Learned estimates of DFT results (not simulated directly).

Compound & Space group & Theory & Lowest plasma frequency [eV] \\
\hline
Ca$_3$In$_4$Sn$_4$ & Immm, orthorhombic & ML-DFT-r2SCAN & 3.84 \\
YNbLa & P4/nmm, tetragonal & ML-DFT-r2SCAN & 2.26 \\
Ta$_4$Ti$_5$PdW & R$\bar{3}$m, rhombohedral & ML-DFT-r2SCAN & 2.41 \\
Sr$_2$Mg$_3$Ga$_2$ & C2/m, monoclinic & ML-DFT-r2SCAN & 2.92 \\
MnFe15B32 & Pm & ML-DFT-r2SCAN & 1.27 \\
ThCrSiN & P4/nmm, tetragonal & ML-DFT-r2SCAN & 1.02 \\
Y$_2$ScGe & P4/mmm, tetragonal & ML-DFT-r2SCAN & 2.26 \\
CoNi$_5$Al$_2$ & R32, rhombohedral & ML-DFT-r2SCAN & 3.15 \\
La$_{18}$Zr$_3$In$_6$Ag$_7$Pd$_2$ & Pbam, orthorhombic & ML-DFT-r2SCAN & 1.18 \\
Zr$_2$Sc$_5$Zn$_4$Rh$_{11}$ & Cmmm, orthorhombic & ML-DFT-r2SCAN & 3.41 \\
Y$_8$Ge$_3$Rh$_2$ & C2/m, monoclinic & ML-DFT-r2SCAN & 1.45 \\
W2Rh3Si & P63/mmc & ML-DFT-r2SCAN & 3.09 \\
LaZr$_2$Cu & P4mm, tetragonal & ML-DFT-r2SCAN & 2.76 \\
V$_2$NbMo$_3$ & Cmmm, orthorhombic & ML-DFT-r2SCAN & 6.72 \\
Y$_2$CrCo$_3$Bi$_6$Se$_8$ & I4/mmm, tetragonal & ML-DFT-r2SCAN & 0.53 \\
YCaPtGa & R3m, rhombohedral & ML-r2SCAN+rVV10 & 3.57 \\
HfTa2Mo3 & C2/m & ML-DFT-r2SCAN & 4.77 \\
V$_5$Fe$_6$Ga & Immm, orthorhombic & ML-DFT-r2SCAN & 2.74 \\
Pd$_8$Si$_2$S & C2/m, monoclinic & ML-DFT-r2SCAN & 3.25 \\
ZnInSn6 & P4/mmm & ML-DFT-r2SCAN & 8.26 \\
In$_3$Fe$_2$Cu$_4$Ge$_3$N$_{12}$ & P$\bar{3}$, trigonal & ML-r2SCAN+rVV10 & 0.69 \\
Hf$_7$As$_2$P$_2$ & Imm2, orthorhombic & ML-DFT-r2SCAN & 2.02 \\
YNi$_2$Al$_3$ & P6/mmm, hexagonal & ML-DFT-r2SCAN & 4.19 \\
Au$_2$Pd$_3$Cu & P4/mmm, tetragonal & ML-DFT-r2SCAN & 5.82 \\